Machine-learning estimates, not calculations

Task: estimate the estimated r2SCAN result for In on Si moving with a neighbouring V_Si with charge 0 in 3C-SiC.
Answer: migration barrier 5.8 eV